These calculated values have been blurred a little, so none is exact

formula, symmetry, system, method, remark, result
ferroelectric orthorhombic HfO2, -, N at the O position (N_O), approximate HSE06, the host may rearrange around N_O(+5); N_O(+5) may not be converged, charge-state transition level (+5/+3) referenced to the VBM 0.94 eV
GaN, -, B-Ge pair (B_Ga–Ge_Ga), approximate HSE06, -, pairing energy (energy released on pairing) for neutral pair from neutral constituents -0.43 eV
baddeleyite (ZrO2), -, C-N pair (C_O–N_O), approximate HSE06, a level of C_O–N_O may be missing, pairing energy (energy released on pairing) for (C_O–N_O) (q = +1) from C_O (q = +2) + N_O (q = -1) 2.18 eV
hexagonal La2O3, -, Si-H pair (Si_La–H_i), approximate HSE06, -, charge-state transition level (0/-2) referenced to the VBM 5 eV
4H-SiC, -, F-F pair (F_i–F_i), approximate HSE06, the host may rearrange around F_i–F_i(+2), pairing energy (energy released on pairing) for (F_i–F_i) (q = +2) from F_i (q = +1) + F_i (q = +1) 1.45 eV
monoclinic Ga2O3, -, Al-vacancy pair (Al_Ga–V_Ga), approximate HSE06, Al_Ga–v_Ga can rearrange into a lower defect; v_Ga can rearrange into a lower defect, pairing energy (energy released on pairing) for (Al_Ga–V_Ga) (q = 0) from Al_Ga (q = 0) + V_Ga (q = 0) 0.02 eV
HfZrO4, Pc, "Sc-Sc pair (Sc_Hf–Sc_Hf), ordered alloy", approximate HSE06, -, pairing energy (energy released on pairing) for neutral pair from neutral constituents 0.95 eV
HfSiO4, I4_1/amd, "He_i diffusion, zircon-type, neutral charge state", approximate HSE06, -, migration energy along [0 0 1] 0.71 eV
α-Al2O3, R-3c, C-Zn pair (C_Al–Zn_Al), approximate HSE06, -, charge-state transition level (-1/-2) under the CBM 2.52 eV
sinoite (Si2N2O), -, vacancy-vacancy pair (V_N–V_Si), approximate HSE06, v_N–v_Si(-3) can rearrange into a lower defect; v_N–v_Si(-3) may not be converged; v_N–v_Si can rearrange into a lower defect; v_N can rearrange into a lower defect; v_Si(-4) may not be converged; v_Si can rearrange into a lower defect, pairing energy (energy released on pairing) for Fermi level at the conduction band minimum -0.27 eV
zinc-blende GaAs, F-43m, Be on Ga's site next to Mg on Ga's site, approximate HSE06, -, pairing energy (energy released on pairing) for neutral pair from neutral constituents -0.52 eV
TiO2, I4_1/amd, "interstitial vanadium diffusion, anatase, 5+ charge state", approximate r²SCAN, -, energy barrier for three-dimensional migration 1.53 eV
ZnO, -, "Pt_i diffusion, neutral charge state", approximate HSE06, -, (0 0 1) in-plane migration barrier 1.29 eV
wurtzite AlN, P63mc, Hf on Al's site next to Hf on Al's site, approximate HSE06, -, pairing energy (energy released on pairing) for (Hf_Al–Hf_Al) (q = +2) from Hf_Al (q = +1) + Hf_Al (q = +1) -1.03 eV
Nb, Im-3m, "Ti migration by the vacancy mechanism, bcc, on Nb's site, paired with a vacancy of Nb", approximate r²SCAN, -, energy barrier for three-dimensional migration 0.99 eV
GaP, -, N-N pair (N_P–N_P), approximate HSE06, -, pairing energy (energy released on pairing) for Fermi level at the valence band maximum -0.34 eV
c-BN, -, Mg-H pair (Mg_B–H_i), approximate HSE06, -, charge-state transition level (+1/0) referenced to the VBM -0.03 eV